## rhombohedral Si8C7ONH in R3m
ML-r²SCAN results
predicted bandgap energy: 1.64 eV

## tetragonal Ba4Hf3RuO12 in I4mm, neutral point defect Va_Ba, μ_Ba at the Ba-rich limit
ML-r²SCAN results
ΔEf: 6.22 eV

## NaPr(SeO4)2 in P-1, interstitial O
ML-r²SCAN with HSE06 band edges results
remark: further charges may be stable; 4f levels left out
E(+/0) - E_VBM: 2.27 eV

## AgCuS(010) contacted by PdGa(100)
ML-r²SCAN+rVV10 with HSE06 band edges results
remark: this method failed a lab check
electron injection barrier: 0.61 eV

## Si0.6875Ge0.3125/Si0.875Ge0.125 on Ge(110)
ML-HSE06 with spin–orbit coupling results
remark: this method failed a lab check
conduction band lineup (Si0.875Ge0.125 measured from Si0.6875Ge0.3125): -0.12 eV

## V2SbAsF20 in P-1
ML-r²SCAN+rVV10 results
mh: 39 m_0

## orthorhombic SrMg4Ga in Cmcm
ML-r²SCAN results
enthalpy of formation: -0.16 eV atom⁻¹

## tetragonal CoCrWO6 in P4_2nm
ML-r²SCAN+U results
remark: without LO-TO splitting
highest Γ-point phonon frequency: 864 cm-1

## orthorhombic Dy3Ir4Sn4 in Immm, (100) surface
ML-r²SCAN results
E_vac − EF: 4.07 eV

## AlGaSb (Al content 56.25%)–In0.125Al0.875As0.1875Sb0.8125 heterointerface, pseudomorphic on In0.375Al0.625Sb(001)
ML-HSE06 with spin–orbit coupling results
remark: this method failed a lab check
conduction band lineup (In0.125Al0.875As0.1875Sb0.8125 measured from Al0.5625Ga0.4375Sb): 0.06 eV

## Nb, dilute limit of La doping
ML-r²SCAN results
enthalpy of solution from the pure element: 2.02 eV

## orthorhombic Zr4Cr8Si5Sn5 in Ibam, Cr_Zr + Zr_Cr antisite pair, charge: 0
ML-r²SCAN results
defect formation energy E_form of a closely spaced antisite pair: 1.26 eV